Estimates from a network trained on simulations:

When Bi₂SbO₅F [#29] is calculated with ML-r2SCAN + spin-orbit coupling, the CB spin-splitting coefficient α is 0.186 eV Å.